crystal & symmetry & case & method & remark & result \\
\hline
amorphous Co66B10Ta17Cr7 & - & - & ML-r2SCAN meta-GGA & a learned potential made the glass & formation energy 0.06 eV/atom \\
junction between SrSnO$_3$ and KTaO$_3$ grown on PbTi$_{0.75}$Zr$_{0.25}$O$_3$(001) & - & - & an ML model of a dielectric-dependent hybrid with spin–orbit coupling & this method failed a lab check & electron barrier from the first layer into the second -0.33 eV \\
Fm-3m Cu(111) on Pnma SrCO3(101) & - & - & ML-r2SCAN+rVV10 with HSE06 band edges & this method failed a lab check & electron barrier 2.99 eV \\
Li$_8$MgTi$_{12}$Ru$_9$ & P2$_1$/c & - & ML-r2SCAN meta-GGA & - & bulk modulus 77 GPa \\
Be$_2$GeSb$_2$Te & I$\bar{4}$m2 & (116) slab & ML-r2SCAN+rVV10 & - & ionization potential 4.96 eV \\
junction between Ga$_{0.125}$In$_{0.875}$As and Ga$_{0.75}$Al$_{0.25}$Sb grown on InP(001) & - & - & ML-HSE06 with spin–orbit coupling & this method failed a lab check & electron barrier from the first layer into the second 1.07 eV \\
largely disordered Au$_3$Cr gate electrode on a-ZrO$_2$, interfacial oxygen 2 nm⁻² & - & - & ML-r2SCAN meta-GGA & a learned potential made the glass & unrelaxed work of separation 2.15 J/m² \\
Pt$_3$Sn(111)/A-type sesquioxide-type La$_2$O$_3$(0001) interface & - & - & ML-r2SCAN+rVV10 with HSE06 band edges & - & electron barrier 2.92 eV \\